Surrogate-model predictions

{"compound": "R-3c Al₆Ge₅(10-11) covered by Fm-3m VH₂(111)", "method": "ML-predicted r2SCAN+rVV10", "remark": "this method failed a lab check: work of separation", "interfacial work of separation [J/m^2]": 1.31}
{"compound": "P3₁21 Te(10-10) covered by Cmcm SnSe(010)", "method": "ML-predicted r2SCAN+rVV10", "interfacial work of separation [J/m^2]": 0.36}
{"compound": "I4₁/amd Mo₂N(101) covered by Pm-3m LuMg(100)", "method": "ML-predicted r2SCAN+rVV10", "interfacial work of separation [J/m^2]": 4.07}
{"compound": "P-31c Ti₆O(10-10) covered by R-3 Mo₃Te₄(10-11)", "method": "ML-predicted r2SCAN+rVV10", "interfacial work of separation [J/m^2]": 2.63}
{"compound": "Pm-3n Nb3Te(100) on Pm-3m NdZn(110)", "method": "ML-predicted r2SCAN+rVV10", "interfacial work of separation [J/m^2]": 2.74}
{"compound": "I4/mmm In(101) covered by Cmcm LaRh(010)", "method": "ML-predicted r2SCAN+rVV10", "interfacial work of separation [J/m^2]": 1.71}
{"compound": "HfSi(111)–CuZn(110) interface", "method": "ML-predicted r2SCAN+rVV10", "remark": "this method has passed no lab check, and failed one on pairs that react", "interfacial work of separation [J/m^2]": 2.64}
{"compound": "Re(0001) on NiSi2(111) (fluorite structure)", "method": "ML-predicted r2SCAN+rVV10", "remark": "this method has passed no lab check, and failed one on pairs that react", "interfacial work of separation [J/m^2]": 3.98}